Learned estimates of DFT results (not first-principles results)

When Ni on a ZnO(0001) substrate is calculated with ML-r²SCAN with HSE06 band edges (remark: this method failed a lab check), the φ_Bn is 0.66 eV.
We ran ML-r²SCAN with HSE06 band edges on Nb3Ga on a ZnO(000-1) substrate (remark: this method failed a lab check) and found that its φ_Bn is 0.10 eV.
When AgZn on H-terminated diamond(111) is calculated with ML-r²SCAN with HSE06 band edges (remark: this method failed a lab check), the φ_Bn is 4.83 eV.
When IrSi on a c-BN(001) substrate is calculated with ML-r²SCAN with HSE06 band edges (remark: this method failed a lab check), the φ_Bn is 3.28 eV.